{"compound": "ScMg3Sb3", "space_group": "No. 14", "method": "ML-hybrid DFT (HSE06)", "predicted band gap [eV]": 0.7}
{"compound": "InAs (100)/PtIn2 interface", "method": "ML-r2SCAN with HSE06 band edges", "remark": "this method failed a lab check", "electron barrier [eV]": -0.3}
{"compound": "RhMg6AgS8", "space_group": "No. 123", "method": "ML-r2SCAN+U", "shear modulus [GPa]": 52}
{"compound": "NiBeSe2", "space_group": "No. 115", "system": "selenium on the nickel site", "method": "ML-hybrid DFT (HSE06)", "remark": "further charges may be stable", "transition level above valence band (+1/0) [eV]": 0.4}
{"compound": "Zn2SiS4", "space_group": "No. 62", "system": "sulfur on the silicon site", "method": "ML-r2SCAN with HSE06 band edges", "remark": "further charges may be stable", "transition level above valence band (0/-1) [eV]": 2.2}
{"compound": "Nb3Sn on β-Ga2O3(001)", "method": "ML-r2SCAN with HSE06 band edges", "remark": "this method failed a lab check", "electron barrier [eV]": 0.2}
{"compound": "Y8Co2PCu", "space_group": "C222", "system": "(010) surface", "method": "ML-DFT (r2SCAN)", "work function [eV]": 3.0}
{"compound": "a-Ta0.61Si0.23Al0.16O1.067N0.772", "method": "ML-r2SCAN+rVV10", "remark": "a learned potential made the glass", "density [g/cm³]": 7.0}
{"compound": "Ag3AsS4 (010) deposited on YSb (100)", "method": "ML-r2SCAN+rVV10", "remark": "this method failed a lab check", "work of separation [J/m²]": 0.8}
{"compound": "a-(SiO2)0.942(K2O)0.058", "method": "ML-DFT (r2SCAN)", "remark": "a learned potential made the glass", "static dielectric constant": 4.5}
{"compound": "Pt3Hg2Ga", "space_group": "P6/mmm", "system": "(10-11) surface", "method": "ML-DFT (r2SCAN)", "work function [eV]": 4.7}
{"compound": "face-centered cubic Pt", "system": "La in dilute solid solution", "method": "ML-DFT (r2SCAN)", "heat of solution from its element [eV]": -2.5}